Estimated by a model fitted to DFT

Within ML-estimated r²SCAN+rVV10, Fm-3m Pt(100) on R3m MoS2(0001) (remark: this method failed a lab check: work of separation) is found to have an ideal work of separation (W_sep) of 1.72 J/m2.

hexagonal NbSe₂ (0001) covered by orthorhombic Hf₃AlN (001) was studied in ML-estimated r²SCAN+rVV10, where its ideal work of separation (W_sep) equals 2.18 J/m2.

A15 Nb₃Te (100) covered by C15 HfMo₂ (100) was studied in ML-estimated r²SCAN+rVV10, where its ideal work of separation (W_sep) equals 5.28 J/m2.

cubic ScAuSn (100) covered by hexagonal TaB₂ (10-12) was studied in ML-estimated r²SCAN+rVV10 (remark: this method failed a lab check: work of separation), where its ideal work of separation (W_sep) equals 3.18 J/m2.